Estimated by a model fitted to DFT

We ran ML-HSE06 on the 1NN complex of an interstitial N atom with the Mn interstitial in m-HfO2 and found that its binding energy (positive if they attract) (Mn_i(+2) + N_i(+1) → Mn_i–N_i(+3)) is 0.55 eV.